SrSnO3/La0.5Bi0.5ScO3 heterojunction, (001) orientation, at the in-plane lattice constant of LaScO3; an ML model of a dielectric-dependent hybrid + spin-orbit coupling (remark: this method failed a lab check); conduction-band edge of La0.5Bi0.5ScO3 above that of SrSnO3 0.95 eV
CaSn0.5Ti0.5O3/Sr0.5Pb0.5Zr0.25Ti0.75O3 heterojunction, (001) orientation, at the in-plane lattice constant of CaZr0.5Ge0.5O3; an ML model of a dielectric-dependent hybrid + spin-orbit coupling (remark: this method failed a lab check); conduction-band edge of Sr0.5Pb0.5Zr0.25Ti0.75O3 above that of CaSn0.5Ti0.5O3 -1.13 eV
β-InScO3/β-Lu1.25In0.25Ga0.5O3 on β-Ga2O3(−201); an ML model of a dielectric-dependent hybrid + spin-orbit coupling (remark: this method failed a lab check); conduction-band edge of β-Lu1.25In0.25Ga0.5O3 above that of β-InScO3 0.43 eV
β-Sc2O3/β-(Al0.75In0.25)2O3 heterojunction, (010) orientation, at the in-plane lattice constant of β-Al0.5Ga1.5O3; an ML model of a dielectric-dependent hybrid + spin-orbit coupling (remark: this method failed a lab check); conduction-band edge of β-Al1.5In0.5O3 above that of β-Sc2O3 -0.54 eV
β-Al0.75In0.5Ga0.75O3/β-Ga2O3 on β-AlGaO3(−201); an ML model of a dielectric-dependent hybrid + spin-orbit coupling (remark: this method failed a lab check); conduction-band edge of β-Ga2O3 above that of β-Al0.75In0.5Ga0.75O3 -0.10 eV
β-Al0.25In0.5Ga1.25O3/β-(Al0.75Ga0.25)2O3 heterojunction, (010) orientation, at the in-plane lattice constant of β-Ga2O3; an ML model of a dielectric-dependent hybrid + spin-orbit coupling (remark: this method failed a lab check); conduction-band edge of β-Al1.5Ga0.5O3 above that of β-Al0.25In0.5Ga1.25O3 1.77 eV
β-AlGaO3/β-Ga2O3 on β-Al0.25Ga1.75O3(−201); an ML model of a dielectric-dependent hybrid + spin-orbit coupling (remark: this method failed a lab check); conduction-band edge of β-Ga2O3 above that of β-AlGaO3 -0.85 eV
Ba0.5Sr0.5Zr0.5Hf0.5O3/BiLuO3 on PrScO3(001); an ML model of a dielectric-dependent hybrid + spin-orbit coupling (remark: this method failed a lab check); conduction-band edge of BiLuO3 above that of Ba0.5Sr0.5Zr0.5Hf0.5O3 -0.74 eV
CaSnO3/YScO3 on K0.5Na0.5Nb0.5Sb0.5O3(001); an ML model of a dielectric-dependent hybrid + spin-orbit coupling (remark: this method failed a lab check); conduction-band edge of YScO3 above that of CaSnO3 2.55 eV
AgTaO3/NaNb0.75Sb0.25O3 heterojunction, (001) orientation, at the in-plane lattice constant of NdGaO3; an ML model of a dielectric-dependent hybrid + spin-orbit coupling (remark: this method failed a lab check); conduction-band edge of NaNb0.75Sb0.25O3 above that of AgTaO3 -0.34 eV
YInO3/PbSnO3 heterojunction, (001) orientation, at the in-plane lattice constant of LaInO3; an ML model of a dielectric-dependent hybrid + spin-orbit coupling (remark: this method failed a lab check); conduction-band edge of PbSnO3 above that of YInO3 -1.18 eV
LaGa0.75Sc0.25O3/SrSnO3 heterojunction, (001) orientation, at the in-plane lattice constant of BaHf0.25Ti0.75O3; an ML model of a dielectric-dependent hybrid + spin-orbit coupling (remark: this method failed a lab check); conduction-band edge of SrSnO3 above that of LaGa0.75Sc0.25O3 -2.63 eV
LaScO3/La0.5Y0.5Al0.75Lu0.25O3 on GdScO3(001); an ML model of a dielectric-dependent hybrid + spin-orbit coupling (remark: this method failed a lab check); conduction-band edge of La0.5Y0.5Al0.75Lu0.25O3 above that of LaScO3 0.66 eV
β-(Al0.75Ga0.25)2O3/β-Al0.75In0.5Ga0.75O3 heterojunction, (−201) orientation, at the in-plane lattice constant of β-AlGaO3; an ML model of a dielectric-dependent hybrid + spin-orbit coupling (remark: this method failed a lab check); conduction-band edge of β-Al0.75In0.5Ga0.75O3 above that of β-Al1.5Ga0.5O3 -1.20 eV
LaAlO3/NaSbO3 heterojunction, (001) orientation, at the in-plane lattice constant of SrTiO3; an ML model of a dielectric-dependent hybrid + spin-orbit coupling (remark: this method failed a lab check); conduction-band edge of NaSbO3 above that of LaAlO3 -2.82 eV
Y0.5Bi0.5ScO3/LaAlO3 heterojunction, (001) orientation, at the in-plane lattice constant of KNbO3; an ML model of a dielectric-dependent hybrid + spin-orbit coupling (remark: this method failed a lab check); conduction-band edge of LaAlO3 above that of Y0.5Bi0.5ScO3 0.23 eV